Surrogate-model predictions

Within ML-r2SCAN+rVV10, a CuZn(110) coating on δ-MoN-type MoN(0001) (remark: this method has passed no lab check, and failed one on pairs that react) is found to have a work of separation of 2.37 J/m².
Within ML-r2SCAN+rVV10, F-43m DyNiSb(100) on I-42d AgGaSe2(101) is found to have a work of separation of 1.67 J/m².
MoSe2(0001) (P63/mmc) covered by ZrTe2(0001) (P-3m1) was studied in ML-r2SCAN+rVV10 (remark: this method failed a lab check: work of separation), where its work of separation equals 0.3 J/m².
Within ML-r2SCAN+rVV10, Pm-3m BaMoO3(100) on P-3m1 ZrTe2(0001) is found to have a work of separation of 0.97 J/m².
Within ML-r2SCAN+rVV10, La2O2S(0001) (P-3m1) covered by Tm(10-10) (P63/mmc) (remark: this method failed a lab check: work of separation) is found to have a work of separation of 1.68 J/m².
Within ML-r2SCAN+rVV10, Pnnm FeP2(010) on R-3m Bi2Se3(0001) is found to have a work of separation of 0.27 J/m².
Fm-3m Cu(111) on Fm-3m ScN(100) was studied in ML-r2SCAN+rVV10 (remark: this method failed a lab check: work of separation), where its work of separation equals 1.59 J/m².
YbIn(111) (Pm-3m) covered by Au(100) (Fm-3m) was studied in ML-r2SCAN+rVV10, where its work of separation equals 2.55 J/m².
Within ML-r2SCAN+rVV10, P6/mmm LaGa2(0001) on P63mc ZnS(10-10) (remark: this method failed a lab check: work of separation) is found to have a work of separation of 1.78 J/m².
SrH2(011) (Pnma) covered by WS2(0001) (P63/mmc) was studied in ML-r2SCAN+rVV10, where its work of separation equals 0.41 J/m².
Within ML-r2SCAN+rVV10, MgPd(110) (Pm-3m) covered by Ti2GaN(0001) (P63/mmc) is found to have a work of separation of 3.72 J/m².
Na(110) (Im-3m) covered by LaCd(110) (Pm-3m) was studied in ML-r2SCAN+rVV10, where its work of separation equals 0.79 J/m².
VN(100) (Fm-3m) covered by ScTe(10-11) (P63/mmc) was studied in ML-r2SCAN+rVV10, where its work of separation equals 1.46 J/m².
MoSi2(001) (I4/mmm) covered by TbAs(100) (Fm-3m) was studied in ML-r2SCAN+rVV10, where its work of separation equals 1.54 J/m².
Within ML-r2SCAN+rVV10, FeSi(110) (P213) covered by Ba2TiO4(10-1) (P21/c) is found to have a work of separation of 1.47 J/m².
Within ML-r2SCAN+rVV10, ScPt3(110) (Pm-3m) covered by Rh2P(100) (Fm-3m) is found to have a work of separation of 4.11 J/m².
P213 CoSi(110) on Fm-3m LiBr(110) was studied in ML-r2SCAN+rVV10 (remark: this method failed a lab check: work of separation), where its work of separation equals 0.3 J/m².
Within ML-r2SCAN+rVV10, Cr(111) (Im-3m) covered by VH2(111) (Fm-3m) is found to have a work of separation of 3.24 J/m².
TaS2(0001) (P63/mmc) covered by Ho(10-10) (P63/mmc) was studied in ML-r2SCAN+rVV10, where its work of separation equals 3.06 J/m².
CaPdF6(01-12) (R-3) covered by Pt2Si3(0001) (P63/mmc) was studied in ML-r2SCAN+rVV10 (remark: this method failed a lab check: work of separation), where its work of separation equals 2.59 J/m².
InGaAs2(100) (P-4m2) [zincblende (110)] covered by Ba2BiSbO6(11-20) (R-3) was studied in ML-r2SCAN+rVV10, where its work of separation equals 0.94 J/m².
ZnF2(100) (P42/mnm) covered by TaN(11-20) (P-6m2) was studied in ML-r2SCAN+rVV10 (remark: this method failed a lab check: work of separation), where its work of separation equals 2.03 J/m².
F-43m CdSe(110) on F-43m CuCl(110) was studied in ML-r2SCAN+rVV10, where its work of separation equals 0.33 J/m².
a Na(110) coating on rutile-type SnO2(101) was studied in ML-r2SCAN+rVV10 (remark: this method failed a lab check: a work of adhesion's change between two substrates), where its work of separation equals 2.12 J/m².
Within ML-r2SCAN+rVV10, Rh(100) (Fm-3m) covered by MnPt(001) (P4/mmm) is found to have a work of separation of 5.03 J/m².
Within ML-r2SCAN+rVV10, Si(100) (Fd-3m) covered by V(110) (Im-3m) (remark: this method failed a lab check: work of separation) is found to have a work of separation of 3.48 J/m².
InF3(01-12) (R-3c) covered by InGaO3(0001) (P63/mmc) was studied in ML-r2SCAN+rVV10, where its work of separation equals 1.41 J/m².
Sr3P4(100) (Fdd2) covered by ThRh3(100) (Pm-3m) was studied in ML-r2SCAN+rVV10 (remark: this method failed a lab check: work of separation), where its work of separation equals 4.33 J/m².
Within ML-r2SCAN+rVV10, P4/mbm YB4(001) on Pm-3m K3OI(100) (remark: this method failed a lab check: work of separation) is found to have a work of separation of 3.51 J/m².
OsP2(101) (Pnnm) covered by Y2BiO2(001) (I4/mmm) was studied in ML-r2SCAN+rVV10 (remark: this method failed a lab check: work of separation), where its work of separation equals 3.3 J/m².
Within ML-r2SCAN+rVV10, Pnma Nb2C(100) on F-43m BeSe(100) (remark: this method failed a lab check: work of separation) is found to have a work of separation of 2.68 J/m².
P4/mcc TaTe4(100) on C2/c Y2SiO5(10-1) was studied in ML-r2SCAN+rVV10 (remark: this method failed a lab check: work of separation), where its work of separation equals 0.36 J/m².